Estimated by a model fitted to DFT

cubic ZrB12(100) on a rhombohedral Ti5Al2C3(0001) substrate was studied in ML-predicted r2SCAN+rVV10, where its separation work equals 5.05 J/m2. rhombohedral PdCoO2(01-12) on an ilmenite-type CaSnO3(01-12) substrate was studied in ML-predicted r2SCAN+rVV10 (remark: this method failed a lab check: work of separation), where its separation work equals 1.39 J/m2. Within ML-predicted r2SCAN+rVV10, rhombohedral Pt3Te4(0001) on an orthorhombic Pd2B(010) substrate is found to have a separation work of 1.33 J/m2. orthorhombic NiSi(001) on a tetragonal Nb5Te4(100) substrate was studied in ML-predicted r2SCAN+rVV10, where its separation work equals 0.9 J/m2. post-perovskite CaPtO3(110) on a monoclinic Lu2WO6(001) substrate was studied in ML-predicted r2SCAN+rVV10, where its separation work equals 2.74 J/m2. Within ML-predicted r2SCAN+rVV10, trigonal NiTe2(0001) on a hexagonal NbN(10-10) substrate is found to have a separation work of 0.47 J/m2. P21/c As2Se3(010) on I-42m Cu2CdSiTe4(110) was studied in ML-predicted r2SCAN+rVV10, where its separation work equals 0.38 J/m2. Within ML-predicted r2SCAN+rVV10, orthorhombic PtO2(100) on a cubic KCl(110) substrate is found to have a separation work of 1.03 J/m2. Within ML-predicted r2SCAN+rVV10, AlB2-type YbSi2(11-21) on a hexagonal BeO(10-10) substrate (remark: this method failed a lab check: work of separation) is found to have a separation work of 0.9 J/m2. I4/m Zr5Te4(100) on F-43m AlSb(110) was studied in ML-predicted r2SCAN+rVV10 (remark: this method failed a lab check: work of separation), where its separation work equals 0.44 J/m2. rhombohedral Sb(0001) on a monoclinic ScAl3N4(010) [wurtzite (11-20)] substrate was studied in ML-predicted r2SCAN+rVV10 (remark: this method failed a lab check: work of separation), where its separation work equals 0.52 J/m2. CuAu(101) on NbN(001) (rock salt structure) was studied in ML-predicted r2SCAN+rVV10 (remark: this method has passed no lab check, and failed one on pairs that react), where its ideal work of separation (W_sep) equals 1.83 J/m2. Within ML-predicted r2SCAN+rVV10, cubic AgBr(111) on an orthorhombic CaSO4(100) substrate is found to have a separation work of 0.29 J/m2. rock-salt PaAs(100) on a fcc Ni(100) substrate was studied in ML-predicted r2SCAN+rVV10, where its separation work equals 3.61 J/m2. Within ML-predicted r2SCAN+rVV10, the Nb2O5(111) (B-type pentoxide type)/V(110) interface (remark: this method failed a lab check: a work of adhesion's change between two substrates) is found to have an ideal work of separation (W_sep) of 3.29 J/m2. D0a TaNi3(010) on a cubic FeRh(100) substrate was studied in ML-predicted r2SCAN+rVV10, where its separation work equals 4.67 J/m2.